These calculated values have been blurred a little, so none is exact.

For a H interstitial defect neighboring a La vacancy defect in rhombohedral lanthanum aluminium oxide (No. 167) (remark: the host may rearrange around v_La–H_i(0)), the approximate HSE06 hybrid DFT binding energy of the complex (neutral pair from neutral constituents, isolated defects minus complex) is about 6.27 eV.
We report the approximate HSE06 hybrid DFT binding energy of the complex (neutral pair from neutral constituents, isolated defects minus complex) for Ga-site Zr neighboring O-site S in β-gallium sesquioxide as about -0.48 eV.
In this work, the binding energy of the complex (neutral pair from neutral constituents, isolated defects minus complex) for a N antisite on the B site neighboring a N antisite on the B site in h-boron nitride (No. 194) at the approximate HSE06 hybrid DFT level is -0.20 eV.
Within approximate HSE06 hybrid DFT, the binding energy of the complex (neutral pair from neutral constituents, isolated defects minus complex) for Hf-site Si neighboring Zr-site La in monoclinic hafnium zirconate (No. 7, long-range-ordered alloy) comes to 0.95 eV.
System: Zn-site Sn neighboring Zn-site Si in wurtzite zinc monoxide (No. 186); functional: approximate HSE06 hybrid DFT; binding energy of the complex (neutral pair from neutral constituents, isolated defects minus complex): about 0.09 eV.
For a F interstitial defect neighboring Ga-site Cd in wurtzite gallium mononitride (No. 186) (remark: Cd_Ga–F_i can rearrange into a lower defect; F_i can rearrange into a lower defect), the binding energy of the complex (neutral pair from neutral constituents, isolated defects minus complex) expected from approximate HSE06 hybrid DFT is 0.9 eV.
As for Hf-site Ta neighboring Zr-site Al in monoclinic hafnium zirconate (No. 7, long-range-ordered alloy), the binding energy of the complex (neutral pair from neutral constituents, isolated defects minus complex) with approximate HSE06 hybrid DFT comes out at 3.93 eV.
Checked the approximate HSE06 hybrid DFT binding energy of the complex (neutral pair from neutral constituents, isolated defects minus complex) for Ga-site Zn neighboring In-site Sn in CuAu-I ordered InGaAs2 (No. 115, long-range-ordered alloy) and got 0.98 eV.
Note that the approximate HSE06 hybrid DFT binding energy of the complex (neutral pair from neutral constituents, isolated defects minus complex) for Ga on Zr's site next to N on O's site in monoclinic ZrO2 (P21/c) is 2.65 eV.
Applied to a H interstitial defect neighboring N-site O in hexagonal boron nitride, approximate HSE06 hybrid DFT gives the binding energy of the complex (neutral pair from neutral constituents, isolated defects minus complex) as about 4.85 eV.
